Learned estimates of DFT results for known or invented materials

We ran ML-HSE06 on a learned potential's paths on migration of the fluorine vacancy in MgAs2F12 (P-1) (ion charge: -1, path: the easiest) and found that its migration barrier is 0.50 eV.